Estimates, from a fitted model

For each compound: ML-estimated index of refraction; ML-estimated zero-frequency dielectric constant; ML-estimated thermal conductivity [W/m·K]; ML-estimated formation enthalpy [eV/at.]
MnCuBr₆ [R3̄] | 2.75 7.7 1.04 -0.65
CdPH₄Cl₃ [P4/mmm] | 1.76 7.1 1.04 -0.66
FePdF6 | 1.88 7.3 3.15 -1.95
CsIBr₂ | 1.84 6.5 0.413 -1.17
SrMoS₄ | 2.56 10.9 2.11 -1.12
Tl₂CuF₄ | 1.84 12.4 0.92 -1.85
LaSeCl | 2.48 15.4 1.45 -2.50
N₃H₁₄TbAl₄Ag₁₂S₂ | 2.34 13.4 1.21 -0.20